Output of a DFT surrogate for real and hypothetical materials (not first-principles results)

[ML-r²SCAN] Na4SrCl6 (space group Cmcm): electronic contribution to the dielectric constant from r2SCAN = 2.54
[ML-r²SCAN+rVV10] non-crystalline Si0.54In0.37Ga0.09O1.77 (remark: a learned potential made the glass): energy of formation from the elements = -2.45 eV per atom
[ML-r²SCAN+rVV10] La3MoS6 (space group P2/m, #10): conduction-band effective mass = 0.95 m₀
[ML-r²SCAN] Nb/H-terminated diamond (001) metal-semiconductor junction: specific interface energy γi = 2.54 J/m^2
[ML-r²SCAN] Sr2AcScO6 (space group C2/c, #15): static εr = 21.3
[ML-HSE06] BaVF5 (space group P212121): optical dielectric constant = 2.39
[ML-r²SCAN] TaMoN/InAlP2 (110) metal-semiconductor junction: specific interface energy γi = 0.46 J/m^2
[an ML model of a learned potential] non-crystalline As22Ga18S60: volumetric mass density = 3.14 g/cm³
[ML-HSE06 on a learned potential's paths] Sr5NbAs5 (space group Pbcm, #57), Sr interstitial migration, ion charge: 2, path: the easiest: migration energy = 0.49 eV
[ML-r²SCAN] HfY3Te8Si4 (space group Pm-3m, #221): predicted bandgap energy = 0.00 eV
[ML-r²SCAN] K2Ba2OTe2 (space group I4/mmm): predicted bandgap energy = 2.43 eV
[ML-r²SCAN+rVV10] NbOCl2 bilayer (remark: this method failed a lab check): separation work = 0.218 J/m^2